{"compound": "Dy2Pd2In", "space_group": "P4/mbm, No. 127", "method": "ML-r2SCAN meta-GGA", "absorptive part of the interband relative permittivity at 1 eV": 39.1}
{"compound": "ZrF3", "space_group": "P4/mmm, No. 123", "method": "ML-r2SCAN meta-GGA", "absorptive part of the interband relative permittivity at 1 eV": 0.279}
{"compound": "Ag14BiSb", "space_group": "P-3, No. 147", "method": "ML-r2SCAN meta-GGA", "absorptive part of the interband relative permittivity at 1 eV": 51.8}
{"compound": "Sc4B7Ga6", "space_group": "Im-3m, No. 229", "method": "ML-r2SCAN meta-GGA", "absorptive part of the interband relative permittivity at 1 eV": 32.2}
{"compound": "Mg2Pd9Zn", "space_group": "P4/mmm, No. 123", "method": "ML-r2SCAN meta-GGA", "absorptive part of the interband relative permittivity at 1 eV": 28.3}
{"compound": "AgAu5Ge", "space_group": "P4/mmm, No. 123", "method": "ML-r2SCAN meta-GGA", "absorptive part of the interband relative permittivity at 1 eV": 28.1}
{"compound": "LaSc5Ir2PtAu5", "space_group": "P-62m, No. 189", "method": "ML-r2SCAN meta-GGA", "absorptive part of the interband relative permittivity at 1 eV": 36.8}
{"compound": "Ba3Cd3Bi6Au2", "space_group": "P4/nmm, No. 129", "method": "ML-r2SCAN+rVV10", "absorptive part of the interband relative permittivity at 1 eV": 12.6}
{"compound": "NdFeSi3", "space_group": "I4mm, No. 107", "method": "ML-r2SCAN meta-GGA", "absorptive part of the interband relative permittivity at 1 eV": 28.4}
{"compound": "Ca2Rh3AgBi4", "space_group": "P-4m2, No. 115", "method": "ML-r2SCAN meta-GGA", "absorptive part of the interband relative permittivity at 1 eV": 28.6}
{"compound": "O6W5Ni", "space_group": "Immm, No. 71", "method": "ML-r2SCAN meta-GGA", "absorptive part of the interband relative permittivity at 1 eV": 14.1}
{"compound": "SrMn4Sb12", "space_group": "Im-3, No. 204", "method": "ML-r2SCAN meta-GGA", "absorptive part of the interband relative permittivity at 1 eV": 37.2}
{"compound": "CaAu2Zn5", "space_group": "Immm, No. 71", "method": "ML-r2SCAN meta-GGA", "absorptive part of the interband relative permittivity at 1 eV": 42.2}
{"compound": "Ca5Se4Rh", "space_group": "P4/mmm, No. 123", "method": "ML-r2SCAN meta-GGA", "absorptive part of the interband relative permittivity at 1 eV": 3.84}
{"compound": "Mg3Rh5P4", "space_group": "P-6m2", "method": "ML-r2SCAN meta-GGA", "absorptive part of the interband relative permittivity at 1 eV": 29.4}
{"compound": "Sc2Ni2Si", "space_group": "Immm, No. 71", "method": "ML-r2SCAN meta-GGA", "absorptive part of the interband relative permittivity at 1 eV": 28.4}
{"compound": "ZrRh4ZnGa2", "space_group": "P4/mmm", "method": "ML-r2SCAN meta-GGA", "absorptive part of the interband relative permittivity at 1 eV": 24.3}
{"compound": "Au4Tl3Sn4", "space_group": "Immm, No. 71", "method": "ML-r2SCAN meta-GGA", "absorptive part of the interband relative permittivity at 1 eV": 64}
{"compound": "AgAuZnSi", "space_group": "Pmmm", "method": "ML-r2SCAN meta-GGA", "absorptive part of the interband relative permittivity at 1 eV": 33.5}
{"compound": "La3Mg3IrAg2", "space_group": "P-62m, No. 189", "method": "ML-r2SCAN meta-GGA", "absorptive part of the interband relative permittivity at 1 eV": 34.8}
{"compound": "Ti4In3Ga", "space_group": "P4/mmm", "method": "ML-r2SCAN meta-GGA", "absorptive part of the interband relative permittivity at 1 eV": 27.1}
{"compound": "Rh2Zn3Ru", "space_group": "R-3m, No. 166", "method": "ML-r2SCAN meta-GGA", "absorptive part of the interband relative permittivity at 1 eV": 34.9}
{"compound": "Y4GaGeS2", "space_group": "P2/m, No. 10", "method": "ML-r2SCAN+rVV10", "absorptive part of the interband relative permittivity at 1 eV": 17.8}
{"compound": "La2Rh3Al5", "space_group": "Ibam, No. 72", "method": "ML-r2SCAN meta-GGA", "absorptive part of the interband relative permittivity at 1 eV": 34.9}
{"compound": "BaAu", "space_group": "P21/m, No. 11", "method": "ML-r2SCAN meta-GGA", "absorptive part of the interband relative permittivity at 1 eV": 24.5}
{"compound": "Ca5Mg5Co12B20Mo8", "space_group": "P4/mmm, No. 123", "method": "ML-r2SCAN meta-GGA", "absorptive part of the interband relative permittivity at 1 eV": 30.2}
{"compound": "ZrPdCuAl", "space_group": "F-43m, No. 216", "method": "ML-r2SCAN meta-GGA", "absorptive part of the interband relative permittivity at 1 eV": 33.6}
{"compound": "BaLa5Sn3Sb10", "space_group": "I-43m", "method": "ML-r2SCAN+rVV10", "absorptive part of the interband relative permittivity at 1 eV": 16.6}
{"compound": "Ba2CoCu", "space_group": "P4/mmm, No. 123", "method": "ML-r2SCAN meta-GGA", "absorptive part of the interband relative permittivity at 1 eV": 21.9}
{"compound": "YCo2Zn2", "space_group": "I4/mmm, No. 139", "method": "ML-r2SCAN meta-GGA", "absorptive part of the interband relative permittivity at 1 eV": 37.9}
{"compound": "Tm3Cu4Ge16", "space_group": "I4/mmm, No. 139", "method": "ML-r2SCAN meta-GGA", "absorptive part of the interband relative permittivity at 1 eV": 58}
{"compound": "YbAuAl2", "space_group": "Pnma, No. 62", "method": "ML-r2SCAN meta-GGA", "absorptive part of the interband relative permittivity at 1 eV": 31.3}